Values estimated by a neural network for materials that may not exist (not simulated directly)

ML-r2SCAN+rVV10 run on film of Sb(0001) on rutile-type ZnF2(100) (remark: this method failed a lab check) finished: W_sep = 0.2 J m⁻²
ML-HSE06 + spin-orbit coupling run on In0.5625Al0.4375P/In0.1875Al0.8125As on GaSb(001) (remark: this method failed a lab check) finished: conduction-band edge of In0.1875Al0.8125As above that of In0.5625Al0.4375P = 0.1 eV
ML-DFT (r2SCAN) run on Au5Sc2Hf2La in P4/mmm finished: bulk modulus B = 113 GPa
ML-r2SCAN with hybrid band edges run on amorphous Ga0.6Si0.4O1.7 on GaN (remark: a learned potential made the glass; this method failed a lab check) finished: conduction-band edge of Ga0.6Si0.4O1.7 above that of GaN = 1.7 eV
ML-r2SCAN+rVV10 run on In-Ga-Al-O glass (cation ratio In:Ga:Al = 46:35:19) (remark: a learned potential made the glass) finished: elastic modulus (E) = 114 GPa
ML-RPBE run on (111) CuNiW2 surface in P1 finished: RPBE-calculated nitrogen adsorption energy ΔE_N* = -1.4 eV
ML-DFT (r2SCAN) run on (010) Co3Ca2Si4 surface in Cmce finished: specific surface energy = 1.3 J m⁻²
ML-DFT (r2SCAN) run on (11-20) PdCaBa3O6 surface in R-3c, from the bulk band edges finished: E_vac − E_VBM = 3.3 eV